# Values estimated by a neural network for materials that may not exist

At the ML-r2SCAN+rVV10 level, Bi(0001) on ReO3(110) (rhenium trioxide structure) (remark: this method failed a lab check) shows a reversible work per unit area to separate the interface into two free surfaces of 0.44 J/m². At the ML-r2SCAN+rVV10 level, Ni(111) on a SrVO3(110) (cubic perovskite structure) substrate (remark: this method failed a lab check) shows a reversible work per unit area to separate the interface into two free surfaces of 1.45 J/m². According to ML-r2SCAN+rVV10, AgMg(110) on a BN(0001) (layered boron nitride structure) substrate (remark: this method failed a lab check) has a reversible work per unit area to separate the interface into two free surfaces of 0.30 J/m². According to ML-r2SCAN+rVV10, Ir(111) on a CoSi2(111) (fluorite structure) substrate (remark: this method failed a lab check) has a reversible work per unit area to separate the interface into two free surfaces of 4.34 J/m². At the ML-r2SCAN+rVV10 level, Ni(111) on a Mo-ended MoC(0001) (tungsten carbide structure) substrate (remark: this method failed a lab check) shows a reversible work per unit area to separate the interface into two free surfaces of 5.02 J/m². According to ML-r2SCAN+rVV10, Ni(111) on a TiO2-ended BaTiO3(001) (cubic perovskite structure) substrate (remark: this method failed a lab check) has a reversible work per unit area to separate the interface into two free surfaces of 1.78 J/m². At the ML-r2SCAN+rVV10 level, Pt(001) on a Ga-ended Ti2GaC(0001) (211 MAX structure) substrate (remark: this method failed a lab check) shows a reversible work per unit area to separate the interface into two free surfaces of 4.77 J/m². According to ML-r2SCAN+rVV10, La(111) on BaO(001) (rock salt structure) (remark: this method failed a lab check) has a reversible work per unit area to separate the interface into two free surfaces of 1.00 J/m². At the ML-r2SCAN+rVV10 level, Cr(110) on a ScN(001) (rock salt structure) substrate (remark: this method failed a lab check) shows a reversible work per unit area to separate the interface into two free surfaces of 1.93 J/m². According to ML-r2SCAN+rVV10, Y(0001) on a LaAlO3(10−10) (rhombohedral perovskite structure) substrate (remark: this method failed a lab check) has a reversible work per unit area to separate the interface into two free surfaces of 1.82 J/m². According to ML-r2SCAN+rVV10, Fe(110) on a Bi2O3(−101) (bismite structure) substrate (remark: this method failed a lab check) has a reversible work per unit area to separate the interface into two free surfaces of 1.54 J/m². At the ML-r2SCAN+rVV10 level, Ta(110) on a NiGe(111) (MnP structure) substrate (remark: this method failed a lab check) shows a reversible work per unit area to separate the interface into two free surfaces of 3.94 J/m².